Formula; Symmetry; Theory; Maximum longitudinal piezoelectric modulus e [C/m²]
Ba3MnO4; Pmn21; ML-r²SCAN+U and HSE06; 1.0
BaSrBeSbAs; Cmc21; ML-r²SCAN+rVV10 and r²SCAN; 0.5
Cu2InGaS4; I-42m; ML-r²SCAN; 0.2
ordered K0.75Rb0.25CoCu2Se4; C2; ML-r²SCAN; 0.2
GaTaO4; Pnc2; ML-r²SCAN; 1.4
ordered ZnTe0.5S0.5; P3m1; ML-r²SCAN+rVV10 and r²SCAN; 0.2
CaPtSnF6; P3; ML-r²SCAN; 1.2
ZnBe2S3; Fdd2; ML-r²SCAN; 0.1
Ag2CdSnO4; Pc; ML-r²SCAN; 0.8
N24H20BK; I-42m; ML-r²SCAN+rVV10 and r²SCAN; 0.1
C6H10O5; C2; ML-r²SCAN+rVV10 and r²SCAN; 0.1
Mn2SiO4; I-42m; ML-r²SCAN; 0.4
HCoTeO6; P42nm; ML-PBEsol+U; 0.2
BaGa2O3S; Imm2; ML-r²SCAN; 0.3
Ag3TaS4; P-43m; ML-r²SCAN+rVV10 and r²SCAN; 0.1
Ca4LaO(BO3)3; Cm; ML-r²SCAN; 0.9
Cu2BiSbMo3Se2; Cc; ML-r²SCAN; 0.4
CaCl2F8; I422; ML-r²SCAN; 0.0
Gd3Dy26Lu3S48; Pm; ML-r²SCAN and HSE06; 0.2
ordered CdTe0.5Se0.5; I-42d; ML-r²SCAN+rVV10 and r²SCAN; 0.2
Li4SnS4; P-421c; ML-r²SCAN; 0.2
Bi6S2O15; Ccc2; ML-r²SCAN; 2.1
Tl2S5; Cc; ML-r²SCAN+rVV10 and r²SCAN; 1.3
Cd2La2SrTi3O12; P1; ML-r²SCAN; 4.2
Sr3Y3Ge2SbO14; P321; ML-r²SCAN; 0.4
AgTiNbO5; Cm; ML-r²SCAN+rVV10 and r²SCAN; 2.8
PbSm2ZrO7; Pna21; ML-r²SCAN; 0.7
CuFeAs2O7; P1; ML-PBEsol+U; 0.8
ordered KAlTe2.5Se0.5; I-42d; ML-r²SCAN+rVV10 and r²SCAN; 0.2
Ag3TaTeS3; R3m; ML-r²SCAN; 0.1
Zr2MgPt4Sb4; Cmm2; ML-r²SCAN; 0.2